Surrogate-model predictions

P-3m1 Nd2O2Se(0001) on P-421m BaS3(101) | ML-estimated r²SCAN+rVV10 | work of separation 0.73 J/m2
Pmn21 WTe2(001) on P21/m Ir4Si5(10-1) | ML-estimated r²SCAN+rVV10 | work of separation 1.06 J/m2
TaN (10-10) [P-6m2] deposited on CrB-type NiB (111) | ML-estimated r²SCAN+rVV10 | work of separation 1.64 J/m2
tetragonal TiAl$_{3}$ (101) deposited on cubic TiW (110) [bcc (110)] | ML-estimated r²SCAN+rVV10 | work of separation 3.68 J/m2